# A fitted model's guesses for materials that may not exist (not simulated directly)

When the (010) facet of Tm₂Co₂In [Cmmm, orthorhombic] is calculated with ML-RPBE, the adsorption energy of H by RPBE is -0.7 eV.